Neural-network predictions (not first-principles results)

1. In0.1875Al0.375Ga0.4375As/AlAs, (110) orientation, at the in-plane lattice constant of In0.1875Al0.8125As: ML-HSE06 + spin-orbit coupling (remark: this method failed a lab check) valence band lineup (In0.1875Al0.375Ga0.4375As measured from AlAs) 0.34 eV
2. Hg0.6875Cd0.3125S0.6875Se0.3125/In0.75Ga0.25Sb, (001) orientation, at the in-plane lattice constant of InP: ML-HSE06 + spin-orbit coupling (remark: this method failed a lab check) valence band lineup (Hg0.6875Cd0.3125S0.6875Se0.3125 measured from In0.75Ga0.25Sb) -1.50 eV
3. CH10AlFN2O6P2 (space group Cmcm, No. 63), oxygen vacancy: ML-r2SCAN+rVV10 with HSE06 band edges (remark: further charges may be stable) (0/+) donor level above the valence band 2.74 eV
4. MnNi2PdN (space group P4/mmm, No. 123), neutral nitrogen vacancy, N-rich chemical potentials: ML-r2SCAN meta-GGA E_form 0.82 eV
5. YAg2GaS4 (space group P1, No. 1), (01-1) surface plane: ML-r2SCAN+rVV10 ionisation energy 5.73 eV
6. NbO(NO4) (space group Pnma, No. 62): ML-HSE06 hybrid DFT electronic contribution to the dielectric constant 3.42
7. a-Ge-B-O (cation ratio Ge:B = 54:46): ML-r2SCAN meta-GGA (remark: a learned potential made the glass) dielectric constant κ (static) 4.68
8. Cd2B2O5 (cadmium pyroborate) (space group P1, No. 1): ML-r2SCAN meta-GGA low-frequency dielectric constant 8.9
9. AgTaO3/KNbO3, (001) orientation, at the in-plane lattice constant of SrTiO3: an ML model of a dielectric-dependent hybrid + spin-orbit coupling (remark: this method failed a lab check) conduction band lineup (KNbO3 measured from AgTaO3) -0.88 eV
10. crystalline Al3TaN4 in contact with amorphous ZrO2: ML-r2SCAN meta-GGA (remark: a learned potential made the glass) rigid work of separation 3.04 J m⁻²
11. Gd3Si5 in contact with β-Ga2O3(001): ML-r2SCAN meta-GGA interfacial energy γ -2.11 J m⁻²
12. Rb2SrCu(CO2)6 (space group Fmmm, No. 69): ML-r2SCAN meta-GGA effective mass of holes 5.1 m0
13. Cd2In4SiAs4Se12S4 (space group C2, No. 5): ML-r2SCAN+rVV10 effective mass of holes 1.98 m0
14. AlAs/Al0.125Ga0.875As0.0625Sb0.9375, (001) orientation, at the in-plane lattice constant of In0.625Al0.375As: ML-HSE06 + spin-orbit coupling (remark: this method failed a lab check) conduction band lineup (Al0.125Ga0.875As0.0625Sb0.9375 measured from AlAs) 0.34 eV
15. cubic BAs(110) on top of cubic C(111): ML-r2SCAN+rVV10 with HSE06 band edges valence band lineup (BAs measured from C) 0.76 eV
16. cobalt-tungsten-phosphorus metallic glass (65 at.% Co, 16 at.% W and 19 at.% P): ML-r2SCAN meta-GGA (remark: a learned potential made the glass) density ρ 10.58 g/cc
17. body-centered cubic niobium, single sulfur impurity atom: ML-r2SCAN meta-GGA dissolution energy from the elemental solute -0.95 eV
18. crystalline WFe in contact with amorphous HfSiO4: ML-r2SCAN meta-GGA (remark: a learned potential made the glass; this method failed a lab check) effective work function 4.44 eV
19. Y5Co2Ag (space group I4/mcm, No. 140): ML-r2SCAN meta-GGA Drude plasma frequency 1.80 eV
20. AgTi2S4 (space group Cm, No. 8): ML-r2SCAN meta-GGA G-modulus 25.0 GPa
21. YNiAl11 (space group C2/m, No. 12): ML-r2SCAN meta-GGA Drude plasma frequency 6.05 eV
22. Cu2B4Mo2O13 (space group Fm-3m, No. 225): ML-HSE06 hybrid DFT predicted VBM–CBM gap 1.78 eV
23. P42/mmc PtS(100) on P213 PtAl(100): ML-r2SCAN+rVV10 (remark: this method failed a lab check) ideal work of separation 2.26 J m⁻²
24. BiSc0.75In0.25O3/SrSnO3, (001) orientation, at the in-plane lattice constant of BaZrO3: an ML model of a dielectric-dependent hybrid + spin-orbit coupling (remark: this method failed a lab check) conduction band lineup (SrSnO3 measured from BiSc0.75In0.25O3) -0.73 eV